| Compound | Method | Remark | Schottky barrier height for electrons [eV] |
|---|---|---|---|
| Fd-3m MgCu2(100) on I41/a BaWO4(001) | ML-r²SCAN+rVV10 with HSE06 band edges | this method failed a lab check | 1.1 |